Surrogate-model predictions

Ce(001) on TaN-ended TaN(11−21) (ε-TaN structure) by ML-predicted r2SCAN+rVV10 (remark: this method has passed no lab check, and failed one on pairs that react) => separation work 3.24 J m⁻²
InSb(100)/YNiBi(100) by ML-predicted r2SCAN+rVV10 => ideal work of separation (W<sub>sep</sub>) 1.83 J m⁻²